ML estimates for known or invented materials:

compound  method  remark  estimated Tauc optical gap [eV]
hafnium silicon lanthanum oxynitride glass (Hf0.45Si0.34La0.21O1.175N0.48)  ML-r2SCAN with HSE06's shift  a learned potential made the glass; this method failed a lab check  4.1
amorphous Zr77Al10Mg9Co4 oxynitride with 68% N  ML-r2SCAN with HSE06's shift  a learned potential made the glass; this method failed a lab check  2.8